| Compound | Functional | Remark | Young's modulus E [GPa] |
|---|---|---|---|
| non-crystalline Zn$_{42}$P$_{32}$Te$_{26}$ | ML-r2SCAN+rVV10 | a learned potential made the glass | 50 |
| non-crystalline 37.4In$_{2}$O$_{3}$·15.3Ga$_{2}$O$_{3}$·29SnO$_{2}$·18.3ZnO | ML-r2SCAN+rVV10 | a learned potential made the glass | 112 |
| non-crystalline 57SrO·43HfO$_{2}$ | ML-r2SCAN+rVV10 | a learned potential made the glass | 77 |
| non-crystalline (Ga$_{2}$O$_{3}$)$_{0.724}$(SnO$_{2}$)$_{0.276}$ | ML-r2SCAN+rVV10 | a learned potential made the glass | 125 |
| non-crystalline B$_{0.54}$Al$_{0.46}$O$_{0.6}$N$_{0.6}$ | ML-r2SCAN+rVV10 | a learned potential made the glass | 138 |
| non-crystalline Y$_{24}$Ca$_{14}$C$_{12}$H$_{50}$ (2.368 g/cm3) | ML-r2SCAN+rVV10 | a learned potential made the glass | 86 |
| non-crystalline Sb$_{18}$Te$_{76}$Se$_{6}$ | ML-r2SCAN+rVV10 | a learned potential made the glass | 20 |
| non-crystalline (TiO$_{2}$)$_{0.45}$(HfO$_{2}$)$_{0.29}$(SiO$_{2}$)$_{0.26}$ | ML-r2SCAN+rVV10 | a learned potential made the glass | 107 |